Estimates, from a fitted model

Columns: ML-estimated high-frequency dielectric constant; ML-estimated formation enthalpy [eV/atom]
Sn2BeF10 = 2.00, -2.80
VPrCa2N4 = 6.2, -1.37
InSb0.94As0.06 = 15.2, -0.16
Te0.8S0.2 = 18.0, 0.00
MnH2O4 = 4.18, -1.08
Bi2CuS4 = 12.9, -0.35
cubic SCl6 (Im-3m, no. 229) = 3.49, -0.29
MgSb2 = 12.6, -0.27